Q: What does ML-r²SCAN give for Sn₂Mg [I4/mmm]?
A: The transverse sound velocity is 1.33 km s⁻¹.

Task: estimate the ML-r²SCAN result for MgSrRh₂C [P4/mmm].
Answer: transverse sound velocity 2.92 km s⁻¹

Q: What does ML-r²SCAN give for CaLaIn3S7 [P21]?
A: The transverse sound velocity is 2.13 km s⁻¹.

Task: estimate the ML-r2SCAN+rVV10 result for Y₂Te₂S [P1].
Answer: transverse sound velocity 2.20 km s⁻¹

Q: What does ML-r²SCAN give for TmMn₁₂Nb₇Fe₇Ni₇ [I4mm]?
A: The transverse sound velocity is 3.09 km s⁻¹.

Q: What does ML-r²SCAN give for Na₃PO₄ [Pnma]?
A: The transverse sound velocity is 3.45 km s⁻¹.

Q: What does ML-r²SCAN give for Y2Zr2C [P-3m1]?
A: The transverse sound velocity is 2.60 km s⁻¹.

Q: What does ML-r²SCAN give for BaNd4P2O12 [I4/m]?
A: The transverse sound velocity is 3.07 km s⁻¹.

Q: What does ML-r2SCAN+rVV10 give for Rb2SnS2 [Cmc21]?
A: The transverse sound velocity is 1.64 km s⁻¹.

Q: What does ML-r²SCAN give for Al4Ga3Ni2Au8 [Cmc21]?
A: The transverse sound velocity is 1.74 km s⁻¹.

Task: estimate the ML-r²SCAN result for Dy₃CuGeS₇ [P6₃].
Answer: transverse sound velocity 2.44 km s⁻¹

Task: estimate the ML-r²SCAN result for TlLuS₂ [P6₃/mmc].
Answer: transverse sound velocity 2.02 km s⁻¹